compound; space group; method; result
monoclinic K2Cu2NpS4; No. 12; ML-r2SCAN and r2SCAN+rVV10; electronic dielectric constant 6.2
orthorhombic BaLaAgTeSe2; No. 63; ML-r2SCAN and r2SCAN+rVV10; electronic dielectric constant 6.6
triclinic Li4HgCdSn2S8; No. 1; ML-r2SCAN; ion-clamped dielectric constant (r²SCAN) 4.9
RbBi(SCN)4; P21212; ML-r2SCAN and PBEsol+U; electronic dielectric constant 4.2
ScSbTe3; P21/m; ML-r2SCAN; ion-clamped dielectric constant (r²SCAN) 13
monoclinic LiCu3Y2O6; No. 12; ML-r2SCAN; ion-clamped dielectric constant (r²SCAN) 5.5
rhombohedral NdBi3(BO3)4; No. 155; ML-r2SCAN+U and HSE06; electronic dielectric constant 4.0
monoclinic Cu2BeO3; No. 9; ML-r2SCAN; ion-clamped dielectric constant (r²SCAN) 5.8
monoclinic Ba5CaSe6; No. 12; ML-HSE06; electronic dielectric constant 4.8
monoclinic CaF2; No. 15; ML-HSE06; electronic dielectric constant 2.1
cubic Lu3AsSe3; No. 229; ML-r2SCAN; electronic dielectric constant 9
orthorhombic Ba2MgBiAs; No. 36; ML-r2SCAN and r2SCAN+rVV10; electronic dielectric constant 9
ScIrSe3; Pnma; ML-HSE06; electronic dielectric constant 12
orthorhombic Rb2Mn3Se4; No. 72; ML-r2SCAN+rVV10 and HSE06; electronic dielectric constant 4.5
orthorhombic BeMoO3·H2O; No. 19; ML-r2SCAN; electronic dielectric constant 4.4
monoclinic CoGaSeTe; No. 9; ML-r2SCAN; electronic dielectric constant 12